Approximate values from a learned model.

formula	space group	case	functional	remark	result
Cd₃Au₄	No. 12	-	ML-r2SCAN	-	ΔH_f -0.17 eV per atom
AgAl₂Cr₃Se₈	No. 160	at T = 300 K	ML-r2SCAN	-	lattice thermal conductivity κ_pure of isotopically pure material 4.9 W/(m·K)
Cs₃CaCeTe₄Se₂	No. 72	-	ML-r²SCAN+rVV10	-	ΔH_f -1.44 eV per atom
I impurity in Ni at T = 750 K	-	-	ML-r2SCAN	-	Gibbs energy of GB segregation -1.31 eV
Mg3Sn2B5Pd2	I4/mcm	B and Pd on each other's sites, charge: 0	ML-r2SCAN	-	formation energy of a pair of neighbouring anti-site defects 2.15 eV
CsInI₂	No. 14	-	ML-r²SCAN+rVV10	-	B_0 11.5 GPa
NaNbCd₄O₄(BO₃)₂	No. 19	-	ML-r2SCAN	-	rigidity modulus 39.2 GPa
fluorite CaF₂(111) deposited on orthorhombic ZrGeTe₄(010), coincidence cell 2	-	-	ML-r²SCAN+rVV10 with HSE06 band edges	-	VBO (film relative to the substrate) -4.92 eV
SrTi₀.₂₅Ge₀.₇₅O₃–La₀.₅Y₀.₅Al₀.₇₅Ga₀.₂₅O₃ heterointerface on a (001) SrZr₀.₅Sn₀.₅O₃ substrate	-	-	an ML model of a dielectric-dependent hybrid + spin-orbit coupling	this method failed a lab check	VBO (first layer relative to the second layer) 0.40 eV
Hf₂ScTaTi₂C₄	No. 164	-	ML-PBEsol	-	rigidity modulus 92 GPa
Sr₈Zn₃Ga₂	No. 15	-	ML-r2SCAN	-	estimated band-gap energy 0.00 eV
P4/mmm CuAu(110) on R-3m Bi2GeTe4(0001)	-	-	ML-r²SCAN+rVV10	this method failed a lab check	work of interfacial separation 0.94 J/m²